compound	symmetry	method	result
SnGa$_{2}$AuSr	Imm2	ML-r2SCAN	intraband plasma frequency 5.0 eV
AlFe$_{5}$Zr$_{4}$	P4/mmm	ML-r2SCAN	intraband plasma frequency 2.9 eV
NbCuSe$_{2}$	P-6m2	ML-r2SCAN+rVV10	intraband plasma frequency 0.8 eV
AlAuTi$_{2}$	P4/mmm	ML-r2SCAN	intraband plasma frequency 4.5 eV
TaInS$_{2}$	P-6m2	ML-r2SCAN, from the Fermi surface	direction-averaged plasma frequency 3.8 eV
Bi$_{2}$Cu$_{8}$Al$_{2}$Ca	Pmc2$_{1}$	ML-r2SCAN	intraband plasma frequency 3.8 eV
WTiSi$_{4}$	P4/mmm	ML-r2SCAN	intraband plasma frequency 3.6 eV
Y$_{4}$Ga$_{6}$Si$_{3}$Mo$_{8}$C$_{3}$	P4mm	ML-r2SCAN	intraband plasma frequency 2.4 eV